# Learned estimates of DFT results (not simulated directly)

the Ga3Pt(101) surface (space group Pnnm, No. 58) was studied in ML-r2SCAN+rVV10, where its work function φ equals 4.4 eV. LaBaLiTe3 (space group Cmcm, No. 63) was studied in ML-DFT (r2SCAN), where its conduction-band effective mass equals 0.5 m_0. AuZn3Nb2Mn (space group I4/mmm, No. 139) was studied in ML-DFT (r2SCAN), where its enthalpy of formation equals -0.1 eV atom⁻¹. Within ML-r2SCAN+rVV10, Fe2SnSe3 (space group Pmc21, No. 26) (at 300 K) is found to have a monoisotopic lattice thermal conductivity of 1.4 W/m-K. La3SbO7 (space group Cmcm, No. 63) was studied in ML-DFT (r2SCAN), where its isotopically pure average lattice thermal conductivity at 300 K (r2SCAN, BTE) equals 2.5 W/m-K. Within ML-DFT (r2SCAN), a stack with a mixed oxide of calcium (75%) and lutetium (25%) between amorphous SiO2 and amorphous HfO2 (remark: a learned potential made the glass; this method failed a lab check; the HfO2 is largely crystalline) is found to have a ΔVth of -0.74 V. Within ML-r2SCAN+rVV10, amorphous hafnium tantalum silicon oxide (Ta/(Hf+Ta+Si) = 0.31, Si/(Hf+Ta+Si) = 0.21) (remark: a learned potential made the glass) is found to have an E of 104 GPa. BL GaCl2 was studied in ML-r2SCAN+rVV10 (remark: this method failed a lab check), where its separation energy per unit area equals 0.19 J m-2. Au(111) on MgSiN2(100) (β-NaFeO2 structure) was studied in ML-r2SCAN+rVV10 (remark: this method failed a lab check), where its interface separation energy equals 1.5 J m-2. monolayer GaTe on As(01-12) was studied in ML-r2SCAN+rVV10, where its work of separation without relaxation equals 0.3 J m-2. Within an ML model of the study of adsorption in HSE06 (starting from r2SCAN's structures), the Mo3Rh2O12(100) surface (space group Cmm2, No. 35) is found to have a ΔE_ads(CO) at the HSE06 level of -1.7 eV. Within ML-r2SCAN+rVV10, Al(111) on ZrSi2(010) (remark: this method failed a lab check) is found to have a work of separation per unit area of 2.7 J m-2. Within ML-DFT (r2SCAN), AlN(0001) covered by Nb3Au2 is found to have an interfacial energy σ of 2.1 J m-2. C3H7FeTi2O2S (space group P-1, No. 2) was studied in ML-hybrid DFT (HSE06), where its predicted band gap equals 2.5 eV. SrMg12Zn23O36 (space group Cm) was studied in ML-r2SCANh, where its predicted band gap equals 3.0 eV. BL ScGeTe was studied in ML-r2SCAN+rVV10 (remark: this method failed a lab check), where its separation energy per unit area equals 0.40 J m-2. Within ML-DFT (r2SCAN), Ge(001) covered by TaPd3 is found to have an interfacial energy σ of 0.4 J m-2. amorphous B0.6Hf0.4O1.7 on GaN was studied in ML-r2SCAN with hybrid band edges (remark: a learned potential made the glass; this method failed a lab check), where its conduction band offset ΔEc (positive if lower in GaN) equals 3.1 eV. ZrRh3(111) on Ca4As2O(001) was studied in ML-r2SCAN+rVV10 (remark: this method failed a lab check), where its work of separation per unit area equals 1.8 J m-2. Within ML-r2SCAN+rVV10, V3RbO8 (space group P21/m, No. 11) is found to have a G of 23 GPa. Within ML-DFT (r2SCAN), a Cd3Sr gate electrode on a-HfSiO4, interfacial oxygen 7 nm⁻² (remark: a learned potential made the glass; this method failed a lab check) is found to have an effective metal work function of 4.2 eV. Within ML-DFT (r2SCAN), the Ge–Ga antisite pair in SnGa3Y2Ge6 (space group Pc, No. 7) (charge: 0) is found to have an energy required to interchange two atoms on nearby lattice sites of 0.2 eV. Ni3Cu (space group P4/nmm, No. 129) was studied in ML-DFT (r2SCAN), where its enthalpy of formation equals 0.0 eV atom⁻¹. Tl on Rb's site in RbTl2Ga3F12 (space group P4122) was studied in ML-hybrid DFT (HSE06) (remark: further charges may be stable), where its (+/0) charge transition level above the VBM equals 1.8 eV. β-calcium metaphosphate was studied in ML-hybrid DFT (HSE06), where its predicted band gap equals 7.6 eV. Within ML-DFT (r2SCAN), IrCu6InZn5La (space group P4/mmm, No. 123) is found to have a G of 39 GPa. Within ML-r2SCAN+rVV10, a-Hf–Sb–Te (4 at.% Hf, 18 at.% Sb and 78 at.% Te) (remark: a learned potential made the glass) is found to have an E of 21 GPa. Within ML-hybrid DFT (HSE06), the NiGeO3(10-11) surface (space group R-3, No. 148) (from the bulk band edges) is found to have an IP of 8.6 eV. Cu with N in solid solution (400 K) was studied in ML-DFT (r2SCAN), where its grain boundary segregation free energy equals -0.7 eV. Within ML-DFT (r2SCAN), amorphous Fe49Ti11Si27Co13 (remark: a learned potential made the glass; the modulus is about 15% above a fully relaxed glass's) is found to have an E of 164 GPa. Within an ML model of a learned potential, amorphous silicon aluminum lanthanum oxide (Al/(Si+Al+La) = 0.45, La/(Si+Al+La) = 0.09) is found to have a mass density (ρ) of 2.9 g/cc. Within ML-DFT (r2SCAN), Ga3Mg2Sr2 (space group C2/m, No. 12) is found to have a plasma frequency ωp of 3.8 eV.